Zn3O(SO4)2 in P21/m, Be in an interstitial position (Be_i), at the defect's most favorable μ limit / ML-r2SCAN with HSE06 band edges (remark: further charges may be stable) / defect formation energy with EF halfway between the VBM and CBM 2.39 eV
Pnma Ca2SiO4(110) on Pnma CaH2(001), fit 2 / ML-r2SCAN+rVV10 with HSE06 band edges / valence band offset ΔEv (positive if lower in CaH2) -1.60 eV
Sr0.5Ca0.5Zr0.5Ti0.5O3/yttrium indium oxide heterojunction on a (001) SrTiO3 substrate / an ML model of a dielectric-dependent hybrid + SOC (remark: this method failed a lab check) / conduction band offset ΔEc (positive if lower in Sr0.5Ca0.5Zr0.5Ti0.5O3) 0.67 eV
CaAg4In4(1 0 0) slab in I4/m / ML-r2SCAN meta-GGA / E_surf 0.62 J/m2
Ba2ScCl7 in P42/m / ML-r2SCAN+rVV10 / bulk modulus 33.0 GPa
Na2H2OsC6F11 in Cmm2 / ML-HSE06 hybrid DFT / ε∞ 2.16
amorphous Hf–Y–Ge–O (17.8 at.% Hf, 13.5 at.% Y, 4.3 at.% Ge and 64.4 at.% O) / ML-r2SCAN meta-GGA (remark: a learned potential made the glass) / ε(0) 17.8
Ba2SrAs4 in Fdd2, Si on As's site, in the growth that favours it most / ML-r2SCAN+rVV10 with HSE06 band edges (remark: further charges may be stable) / defect formation energy with EF halfway between the VBM and CBM 1.67 eV